Machine-learning estimates, not calculations

With ML-r2SCAN, we obtain for Cr_C + V_C complex, q = +1 in SiC (space group F-43m) (3C) a migration enthalpy of 6.02 eV.
With ML-predicted r2SCAN, we obtain for As migration by the interstitial mechanism in Si (space group Fd-3m) (diamond-cubic, charge +3) a diffusion barrier of 1.37 eV.